compound & symmetry & theory & reflectivity (550 nm) [%] \\
\hline
Ca2Co4InCu3 & P-4m2, tetragonal & ML-r2SCAN & 57.9 \\
MgPdP & Fm-3m, cubic & ML-r2SCAN & 19.2 \\
BaPd6In4 & P-6m2 & ML-r2SCAN & 55.4 \\
Al3TaMn2 & P4/mmm & ML-r2SCAN & 54.6 \\
Pa5Bi3As & P63/mcm & ML-r2SCAN & 49.4 \\
Ca3Ni2Al7 & R-3m, rhombohedral & ML-r2SCAN & 52.8 \\
Sc4NiIr2 & R-3m, rhombohedral & ML-r2SCAN & 47.9 \\
BaRuIrGe2 & P4mm, tetragonal & ML-r2SCAN & 42.7 \\
Gd2Ti12Fe9Ir3 & R-3m, rhombohedral & ML-r2SCAN & 54.9 \\
CuGaGeP3 & C2, monoclinic & ML-r²SCAN+rVV10 & 27.4 \\
MgPd9Te2 & P4/mmm, tetragonal & ML-r2SCAN & 62.0 \\
Li2CdSi & F-43m & ML-r2SCAN & 51.8 \\
MgPd6Sb2 & C2/m & ML-r2SCAN & 51.2 \\
GeYCu2As4 & P31m, trigonal & ML-r2SCAN & 43.8 \\
Ti4Ni & I4/mmm, tetragonal & ML-r2SCAN & 51.6 \\
Y4Mg2Sc3Sn9Ge4Rh8 & Pmmm, orthorhombic & ML-r2SCAN & 49.1 \\
Y2RuGe3 & Pmm2, orthorhombic & ML-r2SCAN & 49.6 \\
Pd9Au2As & P4/mmm & ML-r2SCAN & 62.4 \\
BaIrGa4 & Cmcm & ML-r2SCAN & 61.2 \\
NbZr2Au6 & Pmmm, orthorhombic & ML-r2SCAN & 52.7 \\
Cu2NbSe4 & P-42m, tetragonal & ML-r²SCAN+rVV10 & 27.8 \\
Sc10Zn5Ga4Ru & Cmmm, orthorhombic & ML-r2SCAN & 52.5 \\
Ca2Ir2Sn3Al & Cm, monoclinic & ML-r2SCAN & 44.1 \\
HfFe4Ge6 & I-42m, tetragonal & ML-r2SCAN & 50.5 \\